Sn3GeO8 (space group Immm), interstitial Ag by an ML model of the study of a defect (r²SCAN, against HSE06's band edges) (remark: further charges may be stable) -> defect formation energy for a midgap Fermi level, minimized over the allowed atomic chemical potentials 3.58 eV
Al14P8Te9 (space group P21), V on Al's site by an ML model of the study of a defect (r²SCAN, against HSE06's band edges) (remark: further charges may be stable) -> defect formation energy for a midgap Fermi level, minimized over the allowed atomic chemical potentials 1.26 eV